At the ML-DFT-r2SCAN level, Ba8Ge2Zr (space group C2/m, no. 12) shows an estimated band gap of 0.00 eV.

At the ML model of a dielectric-dependent hybrid + SOC level, the β-AlxIn1−xGaO3 (x = 0.5)/β-(AlxGa1−x)2O3 (x = 0.75) heterojunction grown on β-Al2O3(010) (remark: this method failed a lab check) shows a valence band offset Ev(β-Al0.5In0.5GaO3) − Ev(β-Al1.5Ga0.5O3) of 0.51 eV.

According to ML-r²SCAN+U, chromium niobium oxide (Cr2Nb2O11) (space group R-3m, no. 166) has a hole effective mass of 3.9 m_0.

According to ML-DFT-HSE06, the (10-12) surface plane of BaSiV2O8 (space group P-3m1, no. 164) (from the bulk band edges) has a valence band maximum below the vacuum level of 8.69 eV.

According to ML-DFT-r2SCAN, the RhBi2/Si(001) interface, with O segregated at the interface has an interfacial energy of -0.52 J/m².

According to ML-r²SCAN+rVV10, orthorhombic SnS(100) on top of tetragonal CuInS2(110) (remark: this method failed a lab check) has an ideal work of separation (W_sep) of 0.43 J/m².

At the ML-r²SCAN+rVV10 level, Ba6SbP2Cl3 (space group C2/m, no. 12) shows a CBM effective mass of 0.48 m_0.

According to ML-r²SCAN+rVV10, averaged at 300 K, ordered Ca0.8Ba0.2O (space group F-43m, no. 216) has an average hole effective mass of 2.41 m_0.